Learned estimates of DFT results for known or invented materials (not first-principles results)

With ML-r²SCAN+rVV10 on a learned potential's paths, we obtain for La migration by the vacancy mechanism in LaCu3O6 [I41/a] (charge: 2, path: the easiest) a barrier height for migration of 2.67 eV.
Calculations on the strontium stannate–sodium tantalate heterointerface, strained to NdScO₃ (001) with an ML model of a dielectric-dependent hybrid + SOC (remark: this method failed a lab check) yield a valence band discontinuity ΔE_v (positive if higher in the first layer) of -0.49 eV.
Calculations on KGaP₂O₇ [P2₁/c] with ML-r²SCAN yield a rigidity modulus of 43.5 GPa.
Calculations on Mn₃Zr on an a-ZrO₂ substrate with ML-r²SCAN (remark: a learned potential made the glass; this method failed a lab check) yield an effective work function (EWF) of 3.83 eV.
With ML-r²SCAN and r²SCAN+rVV10, we obtain for Ca4MgMnB4Te10 [P-1] a static dielectric constant of 13.4.
Calculations on the (310) surface of Li15Ge4 [I-43d] with ML-r²SCAN yield an electron work function of 3.05 eV.
Calculations on glassy 49.6In₂O₃–37.4MgO–13P₂O₅ (mol%) with ML-r²SCAN+rVV10 (remark: a learned potential made the glass) yield an energy of formation ΔE_f of -2.19 eV/atom.
With ML-G0W0 with spin-orbit coupling, we obtain for Ag2MgSiO4 [I4mm] an estimated bandgap energy of 2.67 eV.
Calculations on glassy Si₀.₈₇Sn₀.₁₃O₀.₈₃₉N₀.₇₇₄ with ML-r²SCAN+rVV10 (remark: a learned potential made the glass) yield an elastic modulus of 146 GPa.
With ML-r²SCAN, we obtain for SrMnSbO₆ [Pna2₁] an estimated bandgap energy of 0.13 eV.
Calculations on Ge₂Se₃ [P-31m] with ML-r²SCAN and r²SCAN+rVV10 yield a high-frequency dielectric constant ε_∞ of 8.8.
Calculations on Rb4As2O5 [P-1] with ML-r²SCAN yield a valence-band hole effective mass of 7.0 m_0.